Output of a DFT surrogate for real and hypothetical materials.

a-Al2O3–V3Mn interface
functional: ML-r2SCAN
remark: a learned potential made the glass; this method failed a lab check
metal gate effective work function: 3.90 eV

a-Al2O3–VZr interface
functional: ML-r2SCAN
remark: a learned potential made the glass; this method failed a lab check
metal gate effective work function: 3.63 eV